Neural-network predictions for real and hypothetical materials:

ML-r²SCAN with HSE06's shift predicts that amorphous Si68Ge18C14 oxide (remark: a learned potential made the glass; this method failed a lab check) has an estimated Tauc band gap of 6.25 eV.
ML-r²SCAN with HSE06's shift gives amorphous Te25Se75 (remark: a learned potential made the glass; this method failed a lab check) an estimated Tauc band gap of 1.01 eV.
ML-r²SCAN with HSE06's shift gives (K2O)0.491(B2O3)0.223(SiO2)0.214(P2O5)0.071 glass (remark: a learned potential made the glass; this method failed a lab check) an estimated Tauc band gap of 5.57 eV.
ML-r²SCAN with HSE06's shift predicts that amorphous Sn4Te90Se6 (remark: a learned potential made the glass; this method failed a lab check) has an estimated Tauc band gap of 0.40 eV.
ML-r²SCAN with HSE06's shift gives amorphous Nb50Sb3Se47 (remark: a learned potential made the glass; this method failed a lab check) an estimated Tauc band gap of 2.17 eV.
ML-r²SCAN with HSE06's shift gives amorphous La25As12Se63 (remark: a learned potential made the glass; this method failed a lab check) an estimated Tauc band gap of 1.98 eV.
ML-r²SCAN with HSE06's shift predicts that (GeO2)0.476(Al2O3)0.19(HfO2)0.333 glass (remark: a learned potential made the glass; this method failed a lab check) has an estimated Tauc band gap of 5.02 eV.
ML-r²SCAN with HSE06's shift gives (Ta2O5)0.86(Nb2O5)0.14 glass (remark: a learned potential made the glass; this method failed a lab check) an estimated Tauc band gap of 4.49 eV.